Formula; Symmetry; Functional; Result
ZnCdRh2; No. 225; ML-r2SCAN; bulk modulus K 173 GPa
CdCs2O2; No. 139; ML-r²SCAN+rVV10; conduction-band effective mass 0.72 mₑ
C4H4ClNOS; No. 14; ML-HSE06; formation enthalpy -0.20 eV per atom
(10-11) SnTiZr2BaO9 surface; No. 194; ML-r2SCAN; VBM depth below vacuum 6.13 eV